Neural-network predictions (not simulated directly).

Ba5Zn2(BO3)4H2 [C2/c]; ML-DFT-r2SCAN (remark: without LO-TO splitting); highest optical phonon frequency at Γ: 1969 cm^-1
Fr4BaNi3F12 [R-3m]; ML-r2SCAN+U (remark: without LO-TO splitting); highest optical phonon frequency at Γ: 471 cm^-1
Al3Ga5Ge2S11 [Cm]; ML-r2SCAN+rVV10 (remark: without LO-TO splitting); highest optical phonon frequency at Γ: 484 cm^-1
GeAsF5 [P1]; ML-r2SCAN+rVV10 (remark: without LO-TO splitting); highest optical phonon frequency at Γ: 657 cm^-1